Approximate values: calculated results with some random noise added.

If you need the (0/1+) defect level above the top of the valence band for the point defect S_C in cubic diamond (C), approximate hybrid DFT (HSE06) gives 3.57 eV.
The lowest energy found relative to the nearest-neighbour configuration for defects 3.98 Å apart in charge state 0 for F on S's site next to Ta on Mo's site in 2H-MoS2 (P63/mmc), according to approximate DFT (r2SCAN), is about 0.28 eV.
With the approximate DFT (r2SCAN) functional, the segregation energy relative to bulk germanium for F in an interfacial interstitial site of the Ge-on-Si(111) heterostructure (areal density 1.95 × 10¹⁴ cm⁻²) (remark: another sort of site lies lower) works out to about -0.1 eV.
Applied to As_Si at the a-Ti0.33(Si,Ge)0.67/Si0.5Ge0.5 contact (sample 4, plane 1, site 3, neighbors: 2 Ti, 2 Ge, 2 Si), approximate r2SCAN (VASP, relaxed) gives the change in electron barrier height (ΔΦ_B,n) as -0.17 eV.
Approximate r2SCAN+rVV10 predicts the work of separation for Na(110) on LiTaO3(10−10) (lithium niobate structure) (remark: this method failed its lab check) to be about 0.70 J/m^2.
For Al migration by the vacancy mechanism in Pt (Fm-3m, fcc, on Pt's site, paired with a vacancy of Pt), approximate DFT (r2SCAN) gives the activation energy for diffusion as about 2.07 eV.
The approximate r2SCAN (Ansatz, unrelaxed) prediction for the change in electron barrier height (ΔΦ_B,n) of P_Ge on the film side of the a-Ti0.50(Si,Ge)0.50/Si0.5Ge0.5 contact (sample 4, site 3, neighbors: 4 Ti + 2 Ge + 1 Si) is 0.1 eV.
Approximate r2SCAN+rVV10 with HSE06 band edges predicts the barrier height for electrons going from SnS2 to ZrS3 for ZrS3 on SnS2 to be about 0.8 eV.
[approximate r2SCAN+rVV10] The work of separation for Au(111) on a PtCoO2(11−20) substrate is 1.6 J/m^2.
For the AlAs/GaAs1−xSbx (x = 0.25) interface, pseudomorphic on AlAs(001), the approximate HSE06+SOC barrier height for electrons going from AlAs to GaAs0.75Sb0.25 is about 0.09 eV.
The approximate DFT (r2SCAN) value of the segregation energy per point defect for the C-doped Ru (10-12) GB (interstitial site 3) is -0.5 eV.
With exchange and correlation described by approximate hybrid DFT (HSE06), the migration barrier for 3D diffusion for vanadium interstitial migration in tetragonal SrTiO3 (q = +5) is 2.40 eV.
Checked the approximate hybrid DFT (HSE06) pairing energy (neutral pair from neutral constituents, > 0 is attractive) for the H_i–H_i center in ZnO and got 0.45 eV.
With the approximate DFT (r2SCAN) functional, the pairing energy ((Ge_La–O_i)^{•} from Ge_La^{•} + O_i^{×}, > 0 is attractive) for Ge on La's site next to interstitial O in hexagonal La2O3 (P-3m1) works out to about 0.38 eV.
This section concerns I-42m Cu2ZnGeSe4(001) on Pnma Sb2S3(100), whose barrier height for holes going from Cu2ZnGeSe4 to Sb2S3 in approximate r2SCAN+rVV10 with HSE06 band edges is about 0.88 eV.
